Task: estimate the ML-r2SCAN result for hexagonal V4SiAl2S in #187.
Answer: real dielectric function ε_1(633 nm) 3.2

Q: What does ML-r2SCAN give for trigonal La4In3Sb9Ir3Au in #156?
A: The real dielectric function ε_1(633 nm) is 7.3.